Estimated by a model fitted to DFT

Formula & System & Theory & Remark & CBM-referenced depth of ε(-1/-3) [eV] \\
\hline
monoclinic HfO2 & Te on O's site next to interstitial F & ML-HSE06 & shallow levels aren't counted & 0.08 \\